Surrogate-model predictions

ML-predicted r²SCAN+rVV10 gives body-centered cubic V(110)/tetragonal CuAu(110) a work of separation of 3.8 J/m². ML-predicted r²SCAN+rVV10 predicts that Sc(0001)/diamond-type C(001) (remark: this method failed its lab check) has a work of separation of 4.8 J/m². ML-predicted r²SCAN+rVV10 predicts that cubic Cs₂SnCl₆(110)/tetragonal LaOF(100) has a work of separation of 0.3 J/m². ML-predicted r²SCAN+rVV10 predicts that trigonal Ta₂C(011̄1)/tetragonal ScVO₄(110) (remark: this method failed a lab check: work of separation) has a work of separation of 1.9 J/m².